Surrogate-model predictions

Task: estimate the estimated r2SCAN+rVV10 result for MgO (100) (Fm-3m) covered by Ta2Se (001) (P4/nmm) (remark: this method failed a lab check: work of separation).
Answer: work of separation W_sep 0.42 J/m2

Task: estimate the estimated r2SCAN+rVV10 result for Ia-3 Dy2O3(110) on P-43m Cu3NbS4(110).
Answer: work of separation W_sep 0.97 J/m2

Q: What does estimated r2SCAN+rVV10 give for P63/mmc Dy(0001) on Fd-3m Ti2C(100)?
A: The work of separation W_sep is 2.71 J/m2.

Q: What does estimated r2SCAN+rVV10 give for CuInS2 (110) (I-42d) covered by LaRhO3 (001) (Pnma)?
A: The work of separation W_sep is 1.64 J/m2.

Q: What does estimated r2SCAN+rVV10 give for a Re (0001)/Re-ended rhenium diboride-type ReB2 (0001) stack (remark: this method has passed no lab check, and failed one on pairs that react)?
A: The work of separation W_sep is 5.9 J/m2.

Q: What does estimated r2SCAN+rVV10 give for Rb2PtCl6 (111) (Fm-3m) covered by KAuO2 (001) (Pmmm)?
A: The work of separation W_sep is 0.4 J/m2.

Q: What does estimated r2SCAN+rVV10 give for P4/mmm FePt(001) on P4/mmm K2PtCl4(111) (remark: this method failed a lab check: work of separation)?
A: The work of separation W_sep is 1.55 J/m2.

Task: estimate the estimated r2SCAN+rVV10 result for Pm-3m HoTl(100) on Fm-3m Cu(100).
Answer: work of separation W_sep 2.88 J/m2

Q: What does estimated r2SCAN+rVV10 give for Pnma PtSi(011) on C2/m TaSb2(20-1)?
A: The work of separation W_sep is 1.56 J/m2.

Task: estimate the estimated r2SCAN+rVV10 result for a Pd (111)/MnP-type NiSi (210) stack (remark: this method has passed no lab check, and failed one on pairs that react).
Answer: work of separation W_sep 3.92 J/m2

Task: estimate the estimated r2SCAN+rVV10 result for TaSi2 (0001) (P6422) covered by TiSi2 (010) (Fddd).
Answer: work of separation W_sep 4.14 J/m2

Q: What does estimated r2SCAN+rVV10 give for MgV2O6 (001) (C2/m) covered by LaRu2 (111) (Fd-3m) (remark: this method failed a lab check: work of separation)?
A: The work of separation W_sep is 2.33 J/m2.

Q: What does estimated r2SCAN+rVV10 give for SrTiN2 (001) (P4/nmm) covered by Ni3S2 (10-11) (R32) (remark: this method failed a lab check: work of separation)?
A: The work of separation W_sep is 1.64 J/m2.

Q: What does estimated r2SCAN+rVV10 give for Zr3Te (101) (I-4) covered by LiPd (10-10) (P-6m2)?
A: The work of separation W_sep is 3.07 J/m2.

Q: What does estimated r2SCAN+rVV10 give for CdAs2O6 (10-10) (P-31m) covered by SrGd2O4 (001) (Pnma)?
A: The work of separation W_sep is 1.84 J/m2.

Task: estimate the estimated r2SCAN+rVV10 result for Ir (111) (Fm-3m) covered by Bi2Ir2O7 (100) (Fd-3m).
Answer: work of separation W_sep 1.82 J/m2

Task: estimate the estimated r2SCAN+rVV10 result for NaBr (100) (Fm-3m) covered by Gd3BiO3 (100) (C2/m).
Answer: work of separation W_sep 0.35 J/m2

Q: What does estimated r2SCAN+rVV10 give for Pnma PtSi(011) on Fm-3m Rb2TeCl6(100) (remark: this method failed a lab check: work of separation)?
A: The work of separation W_sep is 0.46 J/m2.

Task: estimate the estimated r2SCAN+rVV10 result for a Tl (0001)/rock salt-type NaCl (110) stack (remark: this method failed a lab check: a work of adhesion's change between two substrates).
Answer: work of separation W_sep 0.35 J/m2

Q: What does estimated r2SCAN+rVV10 give for SrS (100) (Fm-3m) covered by WTe2 (001) (Pmn21) (remark: this method failed a lab check: work of separation)?
A: The work of separation W_sep is 0.37 J/m2.

Q: What does estimated r2SCAN+rVV10 give for Pm-3m NdZn(100) on Fm-3m Be2C(111) (remark: this method failed a lab check: work of separation)?
A: The work of separation W_sep is 1.44 J/m2.

Task: estimate the estimated r2SCAN+rVV10 result for Pm-3m LaSn3(100) on P4/nmm BiOCl(001) (remark: this method failed a lab check: work of separation).
Answer: work of separation W_sep 0.61 J/m2

Q: What does estimated r2SCAN+rVV10 give for ZnS (110) (F-43m) covered by NdNbO4 (010) (C2/c)?
A: The work of separation W_sep is 0.57 J/m2.

Q: What does estimated r2SCAN+rVV10 give for Ba2Bi2O5 (011) (P21/c) covered by HfTe3 (001) (P21/m) (remark: this method failed a lab check: work of separation)?
A: The work of separation W_sep is 0.4 J/m2.

Task: estimate the estimated r2SCAN+rVV10 result for HoTe (100) (Fm-3m) covered by PtSn (10-10) (P63/mmc).
Answer: work of separation W_sep 1.47 J/m2

Task: estimate the estimated r2SCAN+rVV10 result for Ca(001) on Co-ended CoSi(111) (FeSi structure) (remark: this method has passed no lab check, and failed one on pairs that react).
Answer: work of separation W_sep 2.39 J/m2

Q: What does estimated r2SCAN+rVV10 give for PdSe2 (001) (Pbca) covered by Nb2Se9 (001) (P-1)?
A: The work of separation W_sep is 0.24 J/m2.

Q: What does estimated r2SCAN+rVV10 give for AlInP2 (100) (P-4m2) [zincblende (110)] covered by MnPd (110) (P4/mmm) (remark: this method failed a lab check: work of separation)?
A: The work of separation W_sep is 1.93 J/m2.

Q: What does estimated r2SCAN+rVV10 give for GeTe (11-20) (R3m) covered by Ba2PbO4 (112) (I4/mmm)?
A: The work of separation W_sep is 0.89 J/m2.

Q: What does estimated r2SCAN+rVV10 give for HfC (100) (Fm-3m) covered by MgAu (110) (Pm-3m)?
A: The work of separation W_sep is 1.68 J/m2.

Task: estimate the estimated r2SCAN+rVV10 result for BaF2 (111) (Fm-3m) covered by Zr (10-11) (P63/mmc) (remark: this method failed a lab check: work of separation).
Answer: work of separation W_sep 1 J/m2

Task: estimate the estimated r2SCAN+rVV10 result for a La (111)/HfO2 (210) (polar orthorhombic hafnia type) stack (remark: this method failed a lab check: a work of adhesion's change between two substrates).
Answer: work of separation W_sep 1.83 J/m2